1. amorphous Sb37Te22Se41: ML-r²SCAN+rVV10 (remark: a learned potential made the glass) modulus of elasticity in tension 20 GPa
2. SrAgBiS3 (space group P21/m), Sm-for-Ag substitution: ML-hybrid DFT (HSE06) (remark: further charges may be stable; 4f levels left out) E(+/0) - E_VBM 1.8 eV
3. Be2HgPdS4 (space group I-42m), Vac_Be migration, ion charge: 1, path: the easiest: ML-r²SCAN on a learned potential's paths migration energy ΔEm 1.4 eV
4. ZnSe0.75S0.25/In0.0625Al0.9375As0.5625Sb0.4375 heterostructure, pseudomorphic on MgS(110): ML-HSE06 with spin–orbit coupling (remark: this method failed a lab check) VBO (ZnS0.25Se0.75 relative to In0.0625Al0.9375As0.5625Sb0.4375) -1.4 eV